Neural-network predictions (not calculations):

With ML-DFT-r2SCAN, we obtain for intermetallic Sc4NiAu3Pb4 [P-43m, cubic] a B0 of 88 GPa. With ML-DFT-r2SCAN, we obtain for amorphous Nb80La7Mo3B10 alloy (remark: a learned potential made the glass) a mass density (ρ) of 7.9 g/cm³. Calculations on P5Cl7F3N2 [P-1, triclinic] with ML-r2SCAN+rVV10 yield a hole mass of 7 m0. With ML-r2SCAN+rVV10, we obtain for Fe(110) bonded to MgB2(10−11) (aluminium diboride structure) (remark: this method failed a lab check) a work of separation of 3.5 J/m². Calculations on Pt2Cu2Ge (platinum copper germanide) [R-3m, rhombohedral] with ML-DFT-r2SCAN yield a formation energy from the elements of -0.2 eV per atom. Calculations on P2NO3 [P21] with ML-r2SCAN+rVV10 yield an isotropic average of the lattice thermal conductivity tensor at room temperature without isotopic disorder (phonon Boltzmann equation, r2SCAN meta-GGA) of 5 W m⁻¹ K⁻¹. Calculations on BaCuSnSe3 (barium copper tin selenide) [Pmm2, orthorhombic] with ML-r2SCAN+rVV10 yield a formation energy from the elements of -1.0 eV per atom. With ML-DFT-r2SCAN, we obtain for Zr2AsSiSe2 [P-4m2, tetragonal] a rigidity modulus of 58 GPa. With ML-r2SCAN with HSE06 band edges, we obtain for Nb2AlC on Ge(001) (remark: this method failed a lab check) an n-SBH of 0.4 eV. Calculations on the (010) surface plane of KHg2F5 (potassium mercury fluoride) [P21/c, monoclinic] (from the bulk band edges) with ML-DFT-r2SCAN yield an IP of 7.4 eV. Calculations on a neutral O vacancy in CoMnO2 (cobalt manganese oxide) [R-3m, rhombohedral] (oxygen-rich environment) with ML-DFT-r2SCAN yield an E_form of 4.3 eV. Calculations on the GaN/a-Nd0.9Mg0.1O1.05N0.26 interface with ML-r2SCAN with hybrid band edges (remark: a learned potential made the glass; this method failed a lab check; 4f levels left out) yield an electron injection barrier of 0.8 eV.